compound  symmetry  functional  hole effective mass [mₑ]
TlRbHfF6  P-31c  ML-DFT-r2SCAN  2.52
MgGaF3  R3m  ML-r2SCAN+rVV10  2.10
Ca₅La₂O₈  Immm  ML-DFT-r2SCAN  1.81
BiSbSe₄  P1̄  ML-r2SCAN+rVV10  0.97
RbV₂SbO₈  C2/m  ML-DFT-r2SCAN  3.3
La3NSe3  C2/m  ML-r2SCAN+rVV10  1.63
NaAtF₂  R3̄m  ML-DFT-r2SCAN  1.73
Ag₂HfCl₄H₂  C2/m  ML-r2SCAN+rVV10  1.70
BeTeO₄  Iba2  ML-DFT-r2SCAN  2.25
RbPbVI₆  C2  ML-r2SCAN+U+rVV10  2.34
scandium tantalate (ScTaO₄)  P6̄2m  ML-DFT-r2SCAN  2.42
Li3AgBr4  Pmn21  ML-r2SCAN+rVV10  3.15
PrTa₂O₆(IO₃)  Pbcm  ML-DFT-r2SCAN  4.7
praseodymium disilicate (Pr₂Si₂O₇)  Fd3̄m  ML-DFT-r2SCAN  2.02
Ca₅V₃O₁₃  P1̄  ML-r2SCAN+U  15.1
AgGeAsO₆  P312  ML-DFT-r2SCAN  1.64
K₃La₂BSe₆  C2/m  ML-r2SCAN+rVV10  1.59
Tl₂CaMgCl₆  C2/m  ML-r2SCAN+rVV10  1.91
RaCa₇Zr₁₂O₃₂  Cm  ML-DFT-r2SCAN  7.1
Cs₂BaSnTe₂  Pmc2₁  ML-r2SCAN+rVV10  0.92
Ca4TeSe3  R-3m  ML-r2SCAN+rVV10  0.66
Cu₂GeSO₆  R3  ML-DFT-r2SCAN  8.5
C₆H₁₂N₂O₆P₂Zn₂  P1̄  ML-r2SCAN+rVV10  7.5
K6In7Tc3Cl27  Pa-3  ML-r2SCAN+rVV10  10.5